# Estimates from a network trained on simulations for possibly hypothetical materials (not simulated directly)

We ran ML-r2SCAN meta-GGA on rhombohedral Zn3Sc2S6 (No. 146) (remark: without LO-TO splitting) and found that its highest phonon wavenumber at q = 0 (without LO–TO splitting) is 372 cm-1. When Pnma NaMgF3(010) on Fm-3m KBr(100), fit 2 is calculated with ML-r²SCAN+rVV10 with HSE06 band edges, the valence band lineup (NaMgF3 measured from KBr) is -2.87 eV. We ran ML-HSE06 hybrid DFT on orthorhombic KBaVS4 (No. 62) and found that its high-frequency dielectric constant is 4.71. When a-Ga0.15Ge0.05Sb0.14S0.66 is calculated with ML-r2SCAN meta-GGA (remark: a learned potential made the glass), the static relative permittivity is 12.7.